Throughout this document, values are a machine-learned model's estimates of what the named functional would produce, not calculations or measurements. Some random noise has been added.

Estimated HSE06 predicts the binding energy (separated minus paired, all defects neutral) for SiGe with the P_Si substitutional defect sitting right next to one La atom in place of a host Ge atom to be 2.3 eV.
We report the estimated HSE06 binding energy for one B atom in place of a host Ge atom with one vanadium atom in an interstitial position as its nearest neighbour in SiGe, ordered as zinc blende (the real alloy is random) (remark: all defects neutral) as 1.22 eV.
The neutral-state binding energy for Ge (Fd-3m) containing a single Ti atom replacing Ge and a single Re atom replacing Ge as nearest neighbours, according to estimated HSE06, is about 0.93 eV.
Estimated total association energy (energy released when the vacancy and all dopants come together, all species neutral) for a vacant site bordered by one P and two Ga in substitutional positions in Ge (Fd-3m) (estimated HSE06): 2.5 eV.
Next is a vacancy decorated with one Zn and one B on adjacent substitutional sites in silicon, where estimated HSE06 puts the total neutral-cluster binding energy at 2.61 eV.
For the first-neighbour pair formed by one Zn atom in an interstitial position and In occupying one Si site in SiGe, ordered as zinc blende (the real alloy is random), we find the estimated HSE06 pair dissociation energy (energy needed to split the neutral pair into isolated neutral defects) to be 1.7 eV.
Note that the estimated HSE06 association energy (energy released on pairing, with all species neutral) for the C_Ge substitutional defect next to interstitial Li in Ge (Fd-3m) is 0.4 eV.
If estimated HSE06 is used for a pair of adjacent defects in Si comprising an extra Ni atom between lattice sites and Nb occupying one Si site (remark: all defects neutral), the resulting pairwise binding energy is about 1.0 eV.
Estimated HSE06 | the S3V cluster in silicon | cluster binding energy (isolated neutral vacancy and dopants minus the neutral cluster) | 8.3 eV
Modelling interstitial Au and substitutional Zr on the Ge site on neighbouring sites in Ge (Fd-3m) with estimated HSE06, one finds that the pair stabilization energy (energy saved by combining two neutral defects into a neutral complex) is 2.4 eV.
The table lists the estimated HSE06 complex binding energy (sum of the two neutral formation energies minus that of the neutral pair) for Cl occupying one Si site as a nearest neighbour of one Co atom in an interstitial position in silicon as 1.65 eV.
The table lists the estimated HSE06 defect binding energy (pair and separate parts all uncharged, positive means bound) for Nb substituting for Si as a nearest neighbour of substitutional Ti on the Si site in Si (Fd-3m) as about 2.29 eV.
The predicted interstitial trapping energy (energy before capture minus energy after, neutral charge states throughout) for interstitial F trapped by a dopant-vacancy complex of composition In4V in silicon, using estimated HSE06, is 2.09 eV.
Entry for the Hf_i defect with substitutional H as its nearest neighbour in silicon: estimated HSE06 binding energy (drop in energy from two distant neutral defects to one neutral pair) = about 3.0 eV.
The table lists the estimated HSE06 binding energy (separated minus paired, all defects neutral) for the Ba-on-Ge substitution paired with Pd at a site normally held by Si at nearest-neighbour distance in SiGe, ordered as zinc blende (the real alloy is random) as 1.99 eV.
For interstitial Zr and a single Na atom replacing Ge in adjacent positions in the SiGe, ordered as zinc blende (the real alloy is random) lattice, the estimated HSE06 association energy (energy released on pairing, with all species neutral) is 2.86 eV.
If you need the neutral binding energy (referenced to the two isolated neutral defects, positive if pairing is favoured) for a defect pair in SiGe with Pd occupying one Si site next to a single La atom replacing Si, estimated HSE06 gives about 1.45 eV.
